Within ML-r2SCAN, La2MgCoBiB2Ru2 in P21/m is found to have a ΔE<sub>f</sub> of -0.47 eV/atom. Within ML-r2SCAN, the neutral V<sub>Y</sub> defect in tetragonal Y<sub>2</sub>NiCu<sub>3</sub>Ge<sub>4</sub> in P-4m2, #115 (Y-rich) is found to have a defect formation energy of 4.19 eV.